# Surrogate-model predictions (not simulated directly)

tetragonal AuAlTiZr4 in P4/mnc, no. 128; ML-r2SCAN; unscreened intraband plasma energy: 2.30 eV
triclinic Nb2Ta4Si3O21 in P-1, no. 2; ML-r2SCAN+rVV10 and HSE06; maximum polar-mode LO frequency ωLO: 1151 cm^-1
monoclinic Hf3Cu2Mg2 in C2, no. 5; ML-r2SCAN; reflectance at 650 nm: 59.0 %
RbO(001) deposited on B6P(10-11); ML-r2SCAN+rVV10; dipole-induced potential shift at the interface: -3.62 eV